Estimated by a model fitted to DFT

Crystal  Method  Work of separation W_sep [J m⁻²]
hexagonal NbB₂(0001)/cubic V₃Si(110) interface  ML-r2SCAN+rVV10  5.89